These calculated values have been blurred a little, so none is exact.

In the approximate r2SCAN meta-GGA description of Ni-vacancy-assisted migration of Ni-site Sn in orthorhombic NiSi (Pnma, No. 62), the ΔE_m ([0 1 0] direction) is 2.3 eV.
For As diffusing interstitially in rutile SnO2 (P42/mnm, No. 136, +3 charge state) (remark: r2SCAN's barrier changed by -0.36 eV from the smaller supercell to the larger, so it may not be converged in the cell's size), approximate r2SCAN meta-GGA gives the 3D migration barrier as about 1.55 eV.
Entry for Ca diffusing interstitially in bulk 2H-WSe2 (P63/mmc, No. 194, +2 charge state) (remark: r2SCAN's barrier changed by -0.26 eV from the smaller supercell to the larger, so it may not be converged in the cell's size): approximate HSE06 hybrid DFT migration energy barrier E_m parallel to the (0 0 1) plane = 1.86 eV.
For Ru diffusing interstitially in rhombohedral YOF (R-3m, No. 166, +1 charge state, unpaired electrons: 1) (remark: The lowest form's or the saddle's largest moves, in the smaller cell and then in HSE06, add up to over 0.8 Å, so HSE06's value is less sure), the migration energy barrier E_m parallel to the (0 0 1) plane at the approximate HSE06 hybrid DFT level of theory is about 3.18 eV.
What does approximate HSE06 hybrid DFT give for the ΔE_m ([0 0 1] direction) of F diffusing interstitially in α-quartz GeO2 (P3121, No. 152, -1 charge state)? 0.2 eV.
For vanadium diffusing interstitially in bixbyite Sc2O3 (Ia-3, No. 206, +2 charge state, unpaired electrons: 3), we find the approximate r2SCAN meta-GGA 3D migration barrier to be 2.08 eV.
We report the approximate HSE06 hybrid DFT migration energy barrier E_m parallel to the (0 0 1) plane for Au diffusing interstitially in ordered zinc-blende GaInAs2 (P-4m2, No. 115, +1 charge state) as 0.6 eV.
For the ΔE_m ([1 0 0] direction) of F diffusing interstitially in zircon-type HfSiO4 (I41/amd, No. 141, +1 charge state), approximate r2SCAN meta-GGA yields about 1.9 eV.
The approximate HSE06 hybrid DFT prediction for the 3D migration barrier of F migration by the vacancy mechanism in LaAlO3 (R-3c, rhombohedral, on O's site, paired with a vacancy of O, charge +1) (remark: At the highest saddle the closed shell isn't the lowest electronic state) is about 3.5 eV.
The predicted 3D migration barrier for Zn migration by the vacancy mechanism in Nb (Im-3m, bcc, on Nb's site, paired with a vacancy of Nb), using approximate r2SCAN meta-GGA, is 0.57 eV.
